{"formula": "Co₄Pd₂O₃", "sg": "C2/m", "xc": "ML-r²SCAN", "Drude plasma frequency [eV]": 2.68}
{"formula": "CaLuInFe₇Sn₂Ir", "sg": "P3̄m1", "xc": "ML-r²SCAN", "Drude plasma frequency [eV]": 2.89}
{"formula": "Y₄Ag₃Au", "sg": "P4/mmm", "xc": "ML-r²SCAN", "Drude plasma frequency [eV]": 4.81}
{"formula": "SrCoAl", "sg": "P6₃/mmc", "xc": "ML-r²SCAN", "Drude plasma frequency [eV]": 2.84}
{"formula": "Lu₉TaSi₄C₂", "sg": "Pm3̄m", "xc": "ML-r²SCAN", "Drude plasma frequency [eV]": 2.40}
{"formula": "MoRhGe", "sg": "Pnma", "xc": "ML-r²SCAN", "Drude plasma frequency [eV]": 2.12}
{"formula": "Ti₂ReB₆", "sg": "Pbam", "xc": "ML-r²SCAN", "Drude plasma frequency [eV]": 3.66}
{"formula": "BaGa₃Si₄IrPt₅", "sg": "P3m1", "xc": "ML-r²SCAN", "Drude plasma frequency [eV]": 4.71}
{"formula": "diplatinum silicide (Pt₂Si)", "sg": "Pnma", "xc": "ML-r²SCAN", "Drude plasma frequency [eV]": 4.15}
{"formula": "Cu₃Re₂O₆", "sg": "R3̄", "xc": "ML-r²SCAN", "Drude plasma frequency [eV]": 1.27}
{"formula": "In4FeIr3", "sg": "I4/mmm", "xc": "ML-r²SCAN", "Drude plasma frequency [eV]": 3.55}
{"formula": "Ca₂MnV₂In₆Ru", "sg": "Pm", "xc": "ML-r²SCAN", "Drude plasma frequency [eV]": 2.16}
{"formula": "Zr₃NiC₂", "sg": "P6₃/mmc", "xc": "ML-r2SCAN, from the Fermi surface", "average plasma frequency [eV]": 3.23}
{"formula": "HfZrGe₂", "sg": "Pmc2₁", "xc": "ML-r²SCAN", "Drude plasma frequency [eV]": 2.55}
{"formula": "Ti4Mn3TcB14", "sg": "P-43m", "xc": "ML-r²SCAN", "Drude plasma frequency [eV]": 2.23}
{"formula": "TiW₅Re₄", "sg": "R3̄m", "xc": "ML-r²SCAN", "Drude plasma frequency [eV]": 5.00}